Machine-learning estimates, not calculations

Within ML-predicted HSE, a Be–Sb defect pair (Be_i–Sb_Si) in diamond cubic Si (Fd-3m) is found to have a binding energy (positive if bound) for Sb_Si[+] + Be_i[0] → (Sb_Si-Be_i)[+] of 0.37 eV.

A F–S defect pair (F_i–S_N) in h-BN was studied in ML-HSE, where its binding energy (positive if bound) for S_N[+] + F_i[-] → (S_N-F_i)[0] equals 1.91 eV.

Within surrogate HSE, a Ni–Re defect pair (Ni_i–Re_Al) in θ-Al2O3 is found to have a binding energy (positive if bound) for Re_Al[+] + Ni_i[+] → (Re_Al-Ni_i)[2+] of -0.18 eV.

A Ta–Ba defect pair (Ta_Al–Ba_Al) in wurtzite AlN (P6_3mc) was studied in ML-predicted HSE, where its binding energy (positive if bound) for Ba_Al[0] + Ta_Al[2+] → (Ba_Al-Ta_Al)[2+] equals 0.51 eV.

Within estimated HSE, a W–Sb defect pair (W_Ga–Sb_Ga) in hexagonal GaN is found to have a binding energy (positive if bound) for Sb_Ga[2+] + W_Ga[3+] → (Sb_Ga-W_Ga)[5+] of -2.39 eV.

Within surrogate HSE, a Sn–Lu defect pair (Sn_Hf–Lu_Hf) in monoclinic HfO2 is found to have a binding energy (positive if bound) for Lu_Hf[0] + Sn_Hf[0] → (Lu_Hf-Sn_Hf)[0] of 0.15 eV.

Within surrogate HSE, Hf on Y's site next to interstitial Li in cubic Y2O3 (Ia-3) is found to have a binding energy (positive if bound) for Hf_Y[0] + Li_i[+] → (Hf_Y-Li_i)[+] of 0.19 eV.

Within ML-HSE, Mg on Zn's site next to interstitial H in zinc-blende ZnSe (F-43m) is found to have a binding energy (positive if bound) for neutral pair from neutral constituents of 0.06 eV.

Hf on Si's site next to Sb on Si's site in β-Si3N4 (P63/m) was studied in surrogate HSE, where its binding energy (positive if bound) for Fermi energy at the conduction band edge equals -0.64 eV.

A N–B defect pair (N_Si–B_Ge) in zinc-blende Si0.5Ge0.5 (F-43m) (alloy in an ordered configuration) was studied in estimated HSE, where its binding energy (positive if bound) for B_Ge[-] + N_Si[+] → (B_Ge-N_Si)[0] equals 0.17 eV.

Within estimated HSE, a Zn–Mg defect pair (Zn_Ti–Mg_Ti) in antiferrodistortive SrTiO3 is found to have a binding energy (positive if bound) for neutral pair from neutral constituents of 0.56 eV.

C on O's site next to Te on O's site in alpha-quartz SiO2 (P3221) was studied in estimated HSE, where its binding energy (positive if bound) for C_O[-] + Te_O[0] → (C_O-Te_O)[-] equals 1.43 eV.

Be on Ga's site next to C on Ga's site in zinc-blende GaSb (F-43m) was studied in ML-estimated HSE, where its binding energy (positive if bound) for Fermi energy at the valence band edge equals 0.19 eV.

Within ML-predicted HSE, a Ge–Ga defect pair (Ge_C–Ga_C) in diamond (C) is found to have a binding energy (positive if bound) for Ga_C[-] + Ge_C[0] → (Ga_C-Ge_C)[-] of -2.73 eV.

An O–Cd defect pair (O_i–Cd_Ga) in InGaZnO4 (P2/m) (alloy in an ordered configuration) was studied in ML-HSE, where its binding energy (positive if bound) for Cd_Ga[0] + O_i[+] → (Cd_Ga-O_i)[+] equals 0.37 eV.

A Zn–Cl defect pair (Zn_Ga–Cl_P) in zinc-blende GaP was studied in ML-HSE, where its binding energy (positive if bound) for Cl_P[+] + Zn_Ga[-] → (Cl_P-Zn_Ga)[0] equals 0.78 eV.